Machine-learning estimates, not calculations

compound  theory  remark  work of separation [J/m²]
interface between Pt(001) and Li3PO4(010)  estimated r²SCAN+rVV10  this method failed a lab check: a work of adhesion's change between two substrates  0.8
P63/mmc Hf2S(10-12) on I-42d MgGeAs2(110)  estimated r²SCAN+rVV10  this method failed a lab check: work of separation  2.7
hexagonal Ti2AlC(0001)/hexagonal Sc2O2S(0001) stack  estimated r²SCAN+rVV10  this method failed a lab check: work of separation  2.3
cubic TaC(100)/WC-type MoP(10-11) stack  estimated r²SCAN+rVV10  -  3
P42/nmc Nb4O5(201) on Fm-3m Ca(111)  estimated r²SCAN+rVV10  -  1.8
interface between Zr(0001) and Pd2Si(10−11)  estimated r²SCAN+rVV10  this method has passed no lab check, and failed one on pairs that react  3.8
hexagonal Ru(0001)/cubic HoTl(111) stack  estimated r²SCAN+rVV10  -  3.1
hexagonal Ti(10-10)/monoclinic MgWO4(010) stack  estimated r²SCAN+rVV10  this method failed a lab check: work of separation  2.8
HfO2(011) [Pbca]/pyroxene-type BiGaO3(001) stack  estimated r²SCAN+rVV10  -  1.7
MAX-phase Ti2AlN(0001)/hexagonal NbN(10-10) stack  estimated r²SCAN+rVV10  -  4.9
hexagonal Re(0001)/monoclinic Nb2Se(100) stack  estimated r²SCAN+rVV10  -  3
rhombohedral Sr2NI(10-14)/rhombohedral RbTmO2(10-14) stack  estimated r²SCAN+rVV10  -  0.7
interface between Ir(111) and LaScO3(100)  estimated r²SCAN+rVV10  this method failed a lab check: a work of adhesion's change between two substrates  1.6
interface between Ta(110) and corundum-type In2O3(0001)  estimated r²SCAN+rVV10  this method failed a lab check: a work of adhesion's change between two substrates  3.6
tetragonal Mo3B2(201)/bcc V(100) stack  estimated r²SCAN+rVV10  -  4.7
tetragonal Ni3P(101)/orthorhombic SrCaSi(100) stack  estimated r²SCAN+rVV10  this method failed a lab check: work of separation  2